Q: What does ML-r2SCAN+rVV10 give for melt-quenched amorphous 31.2B2O3–25Na2O–43.8SiO2 (mol%) (remark: a learned potential made the glass)?
A: The Young's modulus (Y) is 39.7 GPa.

Q: What does ML-r2SCAN+rVV10 give for amorphous Nb63Ba21Co16 oxide (remark: a learned potential made the glass)?
A: The Young's modulus (Y) is 61 GPa.

Task: estimate the ML-r2SCAN+rVV10 result for melt-quenched amorphous 81.7HfO2–13La2O3–5.3Al2O3 (mol%) (remark: a learned potential made the glass).
Answer: Young's modulus (Y) 127 GPa

Q: What does ML-r2SCAN+rVV10 give for melt-quenched amorphous 82SnO2–18BaO (mol%) (remark: a learned potential made the glass)?
A: The Young's modulus (Y) is 97 GPa.

Q: What does ML-r2SCAN+rVV10 give for amorphous Ge56Si26Ti18 oxide (remark: a learned potential made the glass)?
A: The Young's modulus (Y) is 50.7 GPa.

Q: What does ML-r2SCAN+rVV10 give for melt-quenched amorphous 71HfO2–21.5TeO2–4.3Y2O3–3.2La2O3 (mol%) (remark: a learned potential made the glass)?
A: The Young's modulus (Y) is 108 GPa.

Q: What does ML-r2SCAN+rVV10 give for melt-quenched amorphous 59.5GeO2–21.4TiO2–10.7La2O3–8.3Al2O3 (mol%) (remark: a learned potential made the glass)?
A: The Young's modulus (Y) is 81 GPa.

Q: What does ML-r2SCAN+rVV10 give for melt-quenched amorphous Ge28Sb32S28Se12 (remark: a learned potential made the glass)?
A: The Young's modulus (Y) is 29.7 GPa.